calcium tetraborate (CaB4O7) [Pmn21, orthorhombic], N substitutional on O (N_O), growth conditions giving the lowest defect formation energy by ML-r²SCAN with HSE06 band edges (remark: further charges may be stable) -> formation energy ΔEf with the Fermi level at the center of the bandgap 0.40 eV
Cd4TeSe3 [Pmm2, orthorhombic], H in an interstitial position (H_i), growth conditions giving the lowest defect formation energy by ML-r²SCAN+rVV10 with HSE06 band edges (remark: further charges may be stable) -> formation energy ΔEf with the Fermi level at the center of the bandgap 1.45 eV
InCdAgSe3 [Cm, monoclinic], Cl substitutional on Se (Cl_Se), growth conditions giving the lowest defect formation energy by ML-r²SCAN+rVV10 with HSE06 band edges (remark: further charges may be stable) -> formation energy ΔEf with the Fermi level at the center of the bandgap 0.55 eV
vanadium(V) oxide (V2O5) [C2/m, monoclinic], Si substitutional on vanadium (Si_V) by an ML model of the study of a defect (r²SCAN+rVV10, against HSE06's band edges) (remark: further charges may be stable) -> defect formation energy for a midgap Fermi level, minimized over the allowed atomic chemical potentials 2.45 eV
Ba2SiO4 [Pnma], Rb on Ba's site, in the growth that favours it most by ML-r²SCAN with HSE06 band edges (remark: further charges may be stable) -> formation energy ΔEf with the Fermi level at the center of the bandgap -1.09 eV
SrTiP2O8 [C2/m, monoclinic], Ca substitutional on Ti (Ca_Ti), growth conditions giving the lowest defect formation energy by ML-r²SCAN with HSE06 band edges (remark: further charges may be stable) -> formation energy ΔEf with the Fermi level at the center of the bandgap 3.04 eV
Al3LuO6 [P42/nmc, tetragonal], vacancy on the Lu sublattice (V_Lu), growth conditions giving the lowest defect formation energy by ML-r²SCAN+rVV10 with HSE06 band edges (remark: further charges may be stable) -> formation energy ΔEf with the Fermi level at the center of the bandgap 0.48 eV
Zn3CdS4 [P-43m, cubic], In substitutional on Cd (In_Cd), growth conditions giving the lowest defect formation energy by ML-r²SCAN with HSE06 band edges (remark: further charges may be stable) -> formation energy ΔEf with the Fermi level at the center of the bandgap -0.33 eV
ScNaTe2 [P3m1, trigonal], vacancy on the Na sublattice (V_Na), growth conditions giving the lowest defect formation energy by ML-r²SCAN with HSE06 band edges (remark: further charges may be stable) -> formation energy ΔEf with the Fermi level at the center of the bandgap -0.15 eV
LaBS3 [Pna21, orthorhombic], vacancy on the S sublattice (V_S), growth conditions giving the lowest defect formation energy by ML-r²SCAN with HSE06 band edges (remark: further charges may be stable) -> formation energy ΔEf with the Fermi level at the center of the bandgap 2.08 eV
scandium mononitride (ScN) [Fm-3m, cubic], H in an interstitial position (H_i), growth conditions giving the lowest defect formation energy by ML-r²SCAN with HSE06 band edges (remark: further charges may be stable) -> formation energy ΔEf with the Fermi level at the center of the bandgap 1.16 eV
Rb2AgVS4 [Fddd], S vacancy, in the growth that favours it most by ML-r²SCAN+rVV10 with HSE06 band edges (remark: further charges may be stable) -> formation energy ΔEf with the Fermi level at the center of the bandgap 2.03 eV
NbCsTe2 [I-4, tetragonal], vacancy on the Te sublattice (V_Te), growth conditions giving the lowest defect formation energy by ML-r²SCAN+rVV10 with HSE06 band edges (remark: further charges may be stable) -> formation energy ΔEf with the Fermi level at the center of the bandgap 2.17 eV
Al3CuAs2Se2 [P-4m2, tetragonal], Sn substitutional on As (Sn_As), growth conditions giving the lowest defect formation energy by ML-r²SCAN with HSE06 band edges (remark: further charges may be stable) -> formation energy ΔEf with the Fermi level at the center of the bandgap 1.24 eV
quicklime (CaO) [Fm-3m, cubic], H in an interstitial position (H_i) by an ML model of the study of a defect (r²SCAN, against HSE06's band edges, with one trapped carrier's self-interaction removed) (remark: further charges may be stable) -> defect formation energy for a midgap Fermi level, minimized over the allowed atomic chemical potentials 1.73 eV
SrNiF6 [R-3m], Li on Sr's site, in the growth that favours it most by ML-r²SCAN with HSE06 band edges (remark: further charges may be stable) -> formation energy ΔEf with the Fermi level at the center of the bandgap 2.43 eV
ZrHf3S8 [R-3m, rhombohedral], Ga substitutional on Hf (Ga_Hf), growth conditions giving the lowest defect formation energy by ML-r²SCAN+rVV10 with HSE06 band edges (remark: further charges may be stable) -> formation energy ΔEf with the Fermi level at the center of the bandgap 1.18 eV
magnesium silicon phosphide (MgSiP2) [I-42d, tetragonal], Si-on-P antisite defect (Si_P), growth conditions giving the lowest defect formation energy by ML-r²SCAN with HSE06 band edges (remark: further charges may be stable) -> formation energy ΔEf with the Fermi level at the center of the bandgap 1.83 eV
indium(III) oxide (In2O3) [R-3c, rhombohedral], Al substitutional on In (Al_In), growth conditions giving the lowest defect formation energy by ML-r²SCAN with HSE06 band edges (remark: further charges may be stable) -> formation energy ΔEf with the Fermi level at the center of the bandgap 0.77 eV
ZnMgSeS [P3m1, trigonal], Pd substitutional on Zn (Pd_Zn), growth conditions giving the lowest defect formation energy by ML-r²SCAN with HSE06 band edges (remark: further charges may be stable) -> formation energy ΔEf with the Fermi level at the center of the bandgap 1.35 eV
magnesium orthosilicate (Mg2SiO4) [Fd-3m, cubic], Cu in an interstitial position (Cu_i) by an ML model of the study of a defect (r²SCAN, against HSE06's band edges, with one trapped carrier's self-interaction removed) (remark: further charges may be stable) -> defect formation energy for a midgap Fermi level, minimized over the allowed atomic chemical potentials 5.49 eV
Lu2BaO4 [Pnma, orthorhombic], Ce substitutional on Lu (Ce_Lu), growth conditions giving the lowest defect formation energy by ML-r²SCAN with HSE06 band edges (remark: further charges may be stable) -> formation energy ΔEf with the Fermi level at the center of the bandgap -0.60 eV
Zn4HgSe5 [I-4m2, tetragonal], interstitial Se (Se_i), growth conditions giving the lowest defect formation energy by ML-r²SCAN with HSE06 band edges (remark: further charges may be stable) -> formation energy ΔEf with the Fermi level at the center of the bandgap 1.92 eV
Ca7NbZr4O17F [Pc], F vacancy, in the growth that favours it most by ML-r²SCAN with HSE06 band edges (remark: further charges may be stable) -> formation energy ΔEf with the Fermi level at the center of the bandgap -0.62 eV